film of a-Si0.9Er0.1O1.67N0.19 on GaN by ML-r2SCAN with hybrid band edges (remark: a learned potential made the glass; this method failed a lab check; 4f levels left out) => electron tunneling barrier 3.61 eV
amorphous Dy0.7Zr0.3O1.41N0.16 on GaN by ML-r2SCAN with hybrid band edges (remark: a learned potential made the glass; this method failed a lab check; 4f levels left out) => electron tunneling barrier 1.37 eV
film of a-Sn0.6Zr0.4O2 on SiGe3 by ML-r2SCAN with hybrid band edges (remark: a learned potential made the glass; this method failed a lab check) => electron tunneling barrier 0.12 eV
amorphous Al0.6Mg0.4O1.3 on In2AsP by ML-r2SCAN with hybrid band edges (remark: a learned potential made the glass; this method failed a lab check) => electron tunneling barrier 2.97 eV
film of a-Al0.8Ti0.2O1.6 on 3C-SiC by ML-r2SCAN with hybrid band edges (remark: a learned potential made the glass; this method failed a lab check) => electron tunneling barrier 1.81 eV
amorphous Hf2Sc2O7 on Si by ML-r2SCAN with hybrid band edges (remark: a learned potential made the glass; this method failed a lab check) => electron tunneling barrier 1.52 eV
film of a-Ga0.7Si0.3O1.65 on SiGe by ML-r2SCAN with hybrid band edges, after melting in r2SCAN (remark: this method failed a lab check) => electron tunneling barrier 0.56 eV
amorphous Sm0.8Nd0.2O1.5 on Ga2AsP by ML-r2SCAN with hybrid band edges (remark: a learned potential made the glass; this method failed a lab check; 4f levels left out) => electron tunneling barrier 1.22 eV